Estimated by a model fitted to DFT

Crystal & Space group & System & Theory & Remark & Result \\
\hline
3C-SiC & F$\bar{4}$3m, cubic & P$_\text{C}$-F$_\text{i}$ associate & ML-predicted HSE & shallow levels aren't counted & transition level above valence band (+2/0) 0.28 eV \\
α-Al2O3 & R-3c & La on Al's site next to interstitial vanadium (V, which isn't a vacancy) & ML-estimated HSE & shallow levels aren't counted & transition level above valence band (+3/+2) 2.34 eV \\
wurtzite ZnO & P63mc & Te on O's site next to interstitial Na & ML-estimated HSE & shallow levels aren't counted & transition level above valence band (+2/+1) 0.08 eV \\
CaF2 & Fm-3m & Mo on Ca's site next to S on F's site & surrogate HSE & shallow levels aren't counted & transition level above valence band (0/-1) 6.76 eV \\
zinc-blende InP & F-43m & As on In's site next to C on P's site & estimated HSE & shallow levels aren't counted & transition level above valence band (+1/0) 0.98 eV \\
ordered Hf$_{0.5}$Zr$_{0.5}$O$_{2}$ & Pc, monoclinic & Li$_\text{Zr}$-O$_\text{i}$ associate, ordered alloy phase & ML-predicted HSE & shallow levels aren't counted & transition level above valence band (0/-1) 1.35 eV \\
cubic BAs & F-43m & Na on B's site next to a vacancy of B & ML-estimated HSE & shallow levels aren't counted & transition level above valence band (-1/-2) 1.19 eV \\
MgO & Fm$\bar{3}$m, cubic & Te$_\text{O}$-H$_\text{i}$ associate & ML-HSE & shallow levels aren't counted & transition level above valence band (+2/+1) 0.97 eV \\
monoclinic HfO$_{2}$ & - & defect pair of Ca at the Hf position and a vanadium interstitial & ML-predicted HSE & shallow levels aren't counted & transition level above valence band (-2/-3) 5.39 eV \\
Si-I & - & Al$_\text{Si}$-Au$_\text{Si}$ associate & ML-HSE & shallow levels aren't counted & transition level above valence band (-1/-2) 1.09 eV \\
Si$_{2}$N$_{2}$O & Cmc2$_{1}$, orthorhombic & Be$_\text{Si}$-Zn$_\text{Si}$ associate & ML-HSE & shallow levels aren't counted & transition level above valence band (0/-1) 1.15 eV \\
hexagonal La$_{2}$O$_{3}$ & P$\bar{3}$m1, trigonal & Re$_\text{La}$-Y$_\text{La}$ associate & ML-HSE & shallow levels aren't counted & transition level above valence band (-1/-2) 4.64 eV \\